Surrogate-model predictions for materials that may not exist (not first-principles results):

- orthorhombic Cs2ZrW3O12 [Pnn2]: ML-DFT-HSE06 optical permittivity ε_opt 4.13